Surrogate-model predictions

wurtzite BeO, complex formed by carbon replacing oxygen and hafnium replacing beryllium by estimated HSE06 hybrid DFT => binding energy (C(O)^× + Hf(Be)^•• ⇌ (C(O)–Hf(Be))^••, > 0 is attractive) 1.07 eV
wurtzite GaN (space group #186), Lu(i) migration, q = +3 by estimated r2SCAN meta-GGA => migration barrier 1.53 eV
alpha-quartz SiO2 (space group #154), complex formed by lithium replacing silicon and sulfur replacing oxygen by ML-predicted HSE06 hybrid DFT (remark: shallow levels aren't counted) => (-/3-) thermodynamic transition level above the valence band edge 5.47 eV
rutile (TiO2), complex formed by lutetium replacing titanium and an interstitial nitrogen atom by surrogate HSE06 hybrid DFT (remark: shallow levels aren't counted) => (+/0) thermodynamic transition level above the valence band edge 1.5 eV